# Output of a DFT surrogate (not simulated directly)

With ML-r2SCAN meta-GGA, we obtain for CaMo2Fe3 (P4/mmm, No. 123) a resistivity scaling figure of merit ρλ for the best axis of 13.0 ×10⁻¹⁶ Ω m².

Calculations on SrCu5ZnP2 (P4/mmm, No. 123) with ML-r2SCAN meta-GGA yield a resistivity scaling figure of merit ρλ for the best axis of 15.6 ×10⁻¹⁶ Ω m².

Calculations on EuYSbF8 (P-62c, No. 190) with ML-r2SCAN meta-GGA yield a resistivity scaling figure of merit ρλ for the best axis of 209 ×10⁻¹⁶ Ω m².

With ML-r2SCAN meta-GGA, we obtain for Cu3Ni3Pt2 (Pmmm, No. 47) a resistivity scaling figure of merit ρλ for the best axis of 8.1 ×10⁻¹⁶ Ω m².